Rough figures, taken from calculations and perturbed at random.

Using approximate HSE06, we find that the energy of the highest saddle point for an impurity jump for diffusion of oxygen-site chlorine via oxygen vacancies in α-quartz GeO2 (+3 charge state) (remark: The guest and the vacancy have formal charges of one sign, so they may repel, and be kept together only by the definition) is 1.56 eV.
With the approximate HSE06 + SOC functional, the conduction-band edge of the second layer above that of the first layer for AlP/In0.25Al0.75P on GaAs0.3125P0.6875(001) works out to -0.08 eV.
The minimum computed energy of the pair at 4.57 Å relative to the pair at its shortest separation (total charge -2) for a missing oxygen atom next to a missing zirconium atom in monoclinic ZrO2 (P21/c), according to approximate r2SCAN, is 1.8 eV.
Approximate HSE06 puts the binding energy E_b (F_C^3+ + vanadium_Si^0 -> (F_C–vanadium_Si)^3+, positive if bound) for fluorine incorporated on the carbon sublattice next to vanadium incorporated on the silicon sublattice in 4H-SiC (P63mc) at 0.6 eV.
With the approximate HSE06 functional, the 3D migration barrier for diffusion of gallium-site titanium via gallium vacancies in zinc-blende GaAs (-2 charge state) works out to 2.04 eV.
Using approximate PBE0, we find that the binding energy E_b (N_O^+ + S_O^0 -> (N_O–S_O)^+, positive if bound) for nitrogen incorporated on the oxygen sublattice next to sulfur incorporated on the oxygen sublattice in monoclinic Ga2O3 is 1.9 eV.
Approximate r²SCAN with HSE06 band edges predicts the φ_Bn for CdSe(10-10) covered by C49-TiSi2 (remark: this method failed a lab check: a barrier's change between two contacts on one III–V crystal; this method failed a lab check: a barrier's change between two nitrides or other such compounds on Si or Ge) to be -0.25 eV.
What does approximate r2SCAN give for the energy of the highest saddle point for an impurity jump of diffusion of tellurium-site phosphorus via tellurium vacancies in zinc-blende CdTe (+1 charge state)? about 1.9 eV.
